Q: What does ML-r2SCAN+rVV10 give for melt-quenched amorphous La<sub>26</sub>Sb<sub>16</sub>Se<sub>58</sub> (at.%) (remark: a learned potential made the glass)?
A: The energy of formation is -1.22 eV atom⁻¹.

Task: estimate the ML-r2SCAN meta-GGA result for GaCa<sub>2</sub>SbN<sub>4</sub> [Pmn2<sub>1</sub>].
Answer: elastic shear modulus 41.4 GPa

Task: estimate the ML-r2SCAN meta-GGA result for Zn<sub>3</sub>Al<sub>2</sub>Cs<sub>4</sub>Te<sub>12</sub> [P-1].
Answer: average lattice thermal conductivity κ<sub>L</sub> at 300 K without isotope scattering (Boltzmann transport equation, r2SCAN) 0.311 W/m-K

Task: estimate the ML-r2SCAN+rVV10 with HSE06 band edges result for La<sub>2</sub>SiO<sub>5</sub> (100) covered by Zn (0001).
Answer: Schottky barrier Φ<sub>n</sub> 2.53 eV

Q: What does ML-r2SCAN+rVV10 give for Fm-3m SrF2(110) on I41/a CaMoO4(001) (remark: this method failed a lab check)?
A: The interface separation energy is 0.60 J/m^2.

Task: estimate the ML-r2SCAN+rVV10 result for melt-quenched amorphous Ge<sub>8</sub>Te<sub>19</sub>Se<sub>69</sub>S<sub>4</sub> (at.%) (remark: a learned potential made the glass).
Answer: Young's modulus E 14.0 GPa

Task: estimate the ML-r2SCAN meta-GGA result for the (101) CuYRbSe<sub>3</sub> surface [P2<sub>1</sub>/m].
Answer: surface energy γ 0.31 J/m^2

Q: What does ML-r2SCAN+rVV10 give for PtTe<sub>2</sub> monolayer/RhTe<sub>2</sub>?
A: The rigid work of separation is 0.53 J/m^2.